In place of calculations or measurements, all entries below give a machine-learned model's estimate of what the named method would yield. Some random noise has been added.

As for the V_Si–N_i complex in zinc blende SiGe (alloy with ordered site occupancy), the binding energy (positive if they attract) (between neutral defects) with estimated hybrid DFT (HSE06) comes out at 2.42 eV.
[estimated hybrid DFT (HSE06)] The pairing energy (isolated defects minus complex) for neutral defects for the Ta-vacancy pair (TaSi–VSi) in zinc blende Si₀.₅Ge₀.₅ (F4̄3m, an ordered alloy) is 2.8 eV.
Question: For a complex of the sodium interstitial and the tantalum interstitial in diamond-cubic germanium, what is the complex binding energy (neutral defects, > 0 is attractive) in estimated hybrid DFT (HSE06)? Answer: about 0.9 eV.
For the pairing energy for neutral defects (positive means attraction) for an In dopant on a Ge site complexed with a Ni dopant on a Ge site in zinc-blende SiGe (chemically ordered alloy), the estimated hybrid DFT (HSE06) value is 0.3 eV.
Entry for Ni on Si's site next to interstitial Pt in diamond cubic Si (Fd-3m): estimated hybrid DFT (HSE06) binding energy for neutral pair from neutral constituents (> 0 is attractive) = 1.80 eV.
We consider a monovacancy with one Te and one Ge substituted in its first shell in diamond cubic Si (Fd-3m), for which the estimated hybrid DFT (HSE06) total complex binding energy (summed formation energies of the neutral constituents minus that of the neutral cluster) is 3.45 eV.
For an Y substitutional neighboring a Sr substitutional in diamond cubic Si, estimated hybrid DFT (HSE06) gives the pairing energy (neutral pair from neutral constituents, energy released on pairing) as 2.7 eV.
Note that the estimated hybrid DFT (HSE06) cluster binding energy (isolated neutral vacancy and dopants minus the neutral cluster) for a cluster of one Sb and three Te substituted next to a vacancy in Si-I is about 10.11 eV.
Using estimated hybrid DFT (HSE06), we find that the binding energy of the complex for neutral defects (isolated defects minus complex) for the Cd-Co pair (Cd_Si–Co_i) in Si-I is 1.5 eV.
